Crystal, Method, Remark, Electron barrier height [eV]
Ni₃N (0001)/BaZrO₃ (100) Schottky contact, ML-r2SCAN+rVV10 with HSE06 band edges, this method failed a lab check, 1.61